Surrogate-model predictions for real and hypothetical materials (not calculations):

[ML-r²SCAN+rVV10] tetragonal NaSr₂SbS (space group P4/nmm), (001) surface: VBM depth below vacuum = 3.2 eV
[ML-r2SCAN] orthorhombic YMg₃Zn₆Ge₆As₄P₁₁ (space group Fdd2), (100) surface: VBM depth below vacuum = 5.1 eV